A fitted model's guesses for possibly hypothetical materials (not calculations)

crystal	symmetry	case	theory	E_sol relative to the pure solute element [eV]
Sb	R-3m	dilute As solute	ML-r²SCAN+rVV10	0.1